Machine-learning estimates, not calculations

Within surrogate r2SCAN, interstitial Ta diffusion in SiC (F-43m) (3C, charge +3) is found to have a diffusion barrier of 2.08 eV.
Cu migration by the interstitial mechanism in ZnS (F-43m) (zinc-blende, charge +2) was studied in estimated r2SCAN, where its activation energy for migration equals 0.48 eV.
The Ti_Ga-V_Ga pair carrying total charge -2 in GaSb (F-43m) (zinc-blende) was studied in ML-predicted r2SCAN, where its rate-limiting migration barrier equals 1.79 eV.
Within ML-r2SCAN, interstitial W diffusion in Al2O3 (R-3c) (corundum, charge +3) is found to have a migration barrier of 3.54 eV.
Diffusing He interstitials [0] in zinc-blende InP was studied in surrogate HSE06, where its migration barrier equals 0.79 eV.
Ge_i carrying total charge +2 in In2O3 (bixbyite) was studied in estimated r2SCAN, where its kinetic barrier to long-range diffusion equals 1.27 eV.
Vacancy-mediated Mg_Zr (V_Zr partner) carrying total charge -6 in ZrO2 (tetragonal) was studied in ML-r2SCAN, where its kinetic barrier to long-range diffusion equals 2.62 eV.
Si migration by the interstitial mechanism in YOF (R-3m) (rhombohedral, charge +2) was studied in ML-predicted r2SCAN, where its rate-limiting migration barrier equals 1.74 eV.